Properties predicted by machine learning for materials that may not exist (not simulated directly)

crystal	theory	remark	unrelaxed W_sep [J/m^2]
largely disordered LuY gate electrode on amorphous HfO2, interfacial oxygen 7 nm⁻²	ML-r2SCAN meta-GGA	a learned potential made the glass	4.1
Pt3La on amorphous Al2O3 with 7 O/nm² between them	ML-r2SCAN meta-GGA	a learned potential made the glass	2.7
Ti3Sn gate electrode on amorphous HfO2, interfacial oxygen 7 nm⁻²	ML-r2SCAN meta-GGA	a learned potential made the glass	3.3
BaPd gate electrode on amorphous Al2O3	ML-r2SCAN meta-GGA	a learned potential made the glass	1.7
crystalline Zr3AlC4 gate electrode on amorphous Al2O3	ML-r2SCAN meta-GGA	a learned potential made the glass	2.9
VTa gate electrode on amorphous HfO2	ML-r2SCAN meta-GGA	a learned potential made the glass	3.6
BeW gate electrode on amorphous ZrO2	ML-r2SCAN meta-GGA	a learned potential made the glass	3.2
crystalline Mo3WC4 gate electrode on amorphous HfO2, interfacial oxygen 4.5 nm⁻²	ML-r2SCAN meta-GGA	a learned potential made the glass	3.0
largely disordered OsPb on amorphous HfO2 with 7 O/nm² between them	ML-r2SCAN meta-GGA	a learned potential made the glass	1.9
crystalline AuRu gate electrode on amorphous HfO2	ML-r2SCAN meta-GGA	a learned potential made the glass	1.1
Re3Ru gate electrode on amorphous ZrO2, interfacial oxygen 4.5 nm⁻²	ML-r2SCAN meta-GGA	a learned potential made the glass	2.7
largely disordered Ir3Sr gate electrode on amorphous Al2O3	ML-r2SCAN meta-GGA	a learned potential made the glass	2.7
largely disordered La3Ir gate electrode on amorphous Al2O3	ML-r2SCAN meta-GGA	a learned potential made the glass	3.5
crystalline Ta3Ni on amorphous HfO2	ML-r2SCAN meta-GGA	a learned potential made the glass	3.5
CrZn gate electrode on amorphous ZrO2	ML-r2SCAN meta-GGA	a learned potential made the glass	1.2
Cu3Ir gate electrode on amorphous HfO2	ML-r2SCAN meta-GGA	a learned potential made the glass	1.5